Machine-learning estimates for known or invented materials.

At the ML-r²SCAN+rVV10 level, glassy HfAlScOx (Hf:Al:Sc = 53:33:14) (remark: a learned potential made the glass) shows a formation energy of -3.59 eV/atom.
According to ML-r2SCAN, crystalline Zr3RuN4 on amorphous HfO2 (remark: a learned potential made the glass; this method failed a lab check) has an effective work function of 3.61 eV.
At the ML-r²SCAN+rVV10 level, glassy C:H (43 at.% H, density 1.646 g/cm³) (remark: a learned potential made the glass) shows a formation energy of 0.13 eV/atom.
According to an ML model of a dielectric-dependent hybrid with spin–orbit coupling, the junction between LaInO3 and NaSbO3 on a (001) K0.5Ag0.5Ta0.75Sb0.25O3 substrate (remark: this method failed a lab check) has a hole barrier from the first layer into the second of 0.85 eV.
According to ML-r²SCAN+rVV10, monolayer arsenene on Pd(100) has a unrelaxed work of separation of 2.19 J/m².
At the ML-r2SCAN level, dilute-limit W incorporation in Ag in No. 225 shows a heat of solution from its element of 3.40 eV.
According to ML-r2SCAN, the La-Ag-Zn compound La2Ag2Zn in No. 2 has a plasma frequency of 2.53 eV.
According to ML-r²SCAN+rVV10, Pr3InTe (praseodymium indium telluride) in No. 221 has a plasma frequency of 3.19 eV.
According to ML-r²SCAN+U+rVV10, Mn3CdGeTeCl14 in No. 139 has a hole mass of 4.8 m_e.
According to ML-r²SCAN+rVV10, Mg2Si(111) (Fm-3m) on a NiSb(0001) (P63/mmc) substrate (remark: this method failed a lab check) has a work of separation of 2.36 J/m².
At the ML-HSE06 with spin–orbit coupling level, the junction between InAs1−xPx (x = 0.6875) and Zn0.375Cd0.625S0.625Se0.375 on a (001) InP substrate (remark: this method failed a lab check) shows a hole barrier from the first layer into the second of 0.81 eV.
At the ML-r2SCAN level, PdO2Sn4 in No. 166 shows a bulk modulus of 66 GPa.
According to ML-r²SCAN with HSE06's shift, glassy Si-Mg-B-O-N (cation ratio Si:Mg:B = 66:22:12, N/(N+O) = 0.25) (remark: a learned potential made the glass; this method failed a lab check) has a predicted Tauc gap of 5.62 eV.
At the ML-r2SCAN level, a V(S)[0] center in Ba3TiSSe4 in No. 140 (S-rich chemical potentials) shows a formation energy of 4.25 eV.
According to ML-r²SCAN+rVV10, Ge2Te8PdRh in No. 162 has a bulk modulus of 45.6 GPa.
According to ML-r²SCAN with HSE06 band edges, a TiZn3/AlGaN2(000-1) Schottky contact (remark: this method failed a lab check) has an electron barrier of 1.90 eV.